V3GaN (space group Pm-3m)
functional: ML-r2SCAN meta-GGA
bulk modulus K: 176 GPa

a-Y36Ge11Te53
functional: ML-r2SCAN+rVV10
remark: a learned potential made the glass
formation energy: -0.99 eV/atom

MgGa2/AlGaN2(10-10) stack
functional: ML-r2SCAN with HSE06 band edges
remark: this method failed a lab check
n-type Schottky barrier: 1.86 eV

CuSbP2Se6 (space group R-3), (0001) surface
functional: ML-r2SCAN+rVV10
ionisation energy: 5.67 eV

triclinic C5H6N2O4 (1-10) surface (space group P-1, No. 2), from the bulk band edges
functional: ML-HSE06 hybrid DFT
ionisation energy: 6.94 eV

a-Si0.74B0.26O1.075N0.53
functional: ML-r2SCAN with HSE06's shift
remark: a learned potential made the glass; this method failed a lab check
predicted optical band gap (Tauc): 5.42 eV

monoclinic Cd24Zn5GeSe30 (space group C2, No. 5)
functional: ML-HSEsol
predicted bandgap: 1.01 eV

2L-MnSb2Te4
functional: ML-r2SCAN+rVV10
remark: this method failed a lab check
ideal work of separation: 0.314 J/m^2